# Learned estimates of DFT results for real and hypothetical materials (not calculations)

We ran ML-r2SCAN on HfW in contact with amorphous SiO$_{2}$ (remark: a learned potential made the glass; this method failed a lab check) and found that its Φ$_{m}$,eff is 3.77 eV.
When interstitial H in CuZn2AlSe4 [I-42m] is calculated with an ML model of the study of a defect (r2SCAN, against HSE06's band edges) (remark: further charges may be stable), the E$_{form}$ (mid-gap Fermi level, growth conditions favoring the defect) is 2.00 eV.
When a neutral vacancy on the gallium sublattice (VGa) in GaLa$_{2}$Rh [P2$_{1}$/m] (at the Ga-rich extreme) is calculated with ML-r2SCAN, the energy of formation is 1.61 eV.
When Cl$_{2}$CuF$_{2}$ [I422] is calculated with ML-HSE06, the estimated E$_{gap}$ is 0.58 eV.
When single-layer GeSe contacted by Ru(11-20) is calculated with ML-r2SCAN+rVV10, the unrelaxed interfacial cleavage energy is 5.01 J m⁻².
When Co$_{3}$Cs$_{2}$Sb$_{3}$ [P6$_{3}$/mcm] is calculated with ML-r2SCAN+rVV10, the bulk modulus K is 30.8 GPa.
We ran ML-r2SCAN+rVV10 on TeO$_{2}$(101) (paratellurite type) covered by Pd(111) (remark: this method failed a lab check) and found that its W$_{sep}$ is 0.98 J m⁻².
When single-layer MoSe$_{2}$ contacted by PdBi$_{2}$ is calculated with ML-r2SCAN+rVV10 with HSE06 band edges (remark: this method failed a lab check), the electron injection barrier is 0.39 eV.